Machine-learning estimates, not calculations

tetragonal TaAs(001) covered by rhombohedral MoB2(10-11) by ML-r2SCAN+rVV10 => work of separation 4.97 J m-2
Au(111) bonded to BaF2(111) (fluorite type) by ML-r2SCAN+rVV10 (remark: this method failed a lab check: a work of adhesion's change between two substrates) => work of separation 0.46 J m-2
cubic OsSi(110) covered by tetragonal CuInSe2(110) by ML-r2SCAN+rVV10 => work of separation 1.49 J m-2
tetragonal LaOF(100) covered by hexagonal Mg(0001) by ML-r2SCAN+rVV10 (remark: this method failed a lab check: work of separation) => work of separation 0.73 J m-2
hexagonal PtSb(10-11) covered by cubic HfRu(100) by ML-r2SCAN+rVV10 => work of separation 4.29 J m-2
tetragonal AlInAs2(100) [zincblende (110)] covered by cubic TiN(100) by ML-r2SCAN+rVV10 (remark: this method failed a lab check: work of separation) => work of separation 0.79 J m-2
orthorhombic SnS(100) covered by cubic TbMg(110) by ML-r2SCAN+rVV10 (remark: this method failed a lab check: work of separation) => work of separation 1.57 J m-2
Fm-3m TaN(100) on Fm-3m ThP(100) by ML-r2SCAN+rVV10 => work of separation 1.42 J m-2